triclinic aluminum indium yttrium selenide (AlInYSe₄) in P1
functional: ML-r²SCAN and r²SCAN+rVV10
static dielectric constant: 16.1

tetragonal hafnium niobium nitride (Hf₄NbN₄) in I4/m
functional: ML-r²SCAN
resistivity at 300 K: 36.3 μΩ cm

Al₆Ge₅(112̄0) (R3̄c) grown on RbIO₃(112̄0) (R3m)
functional: ML-r²SCAN+rVV10 with HSE06 band edges
valence offset (film less substrate): 2.45 eV

tetragonal ordered AlAs₀.₅P₀.₅ (110) in I4̄2d, from the bulk band edges
functional: ML-HSE
ionization potential: 5.97 eV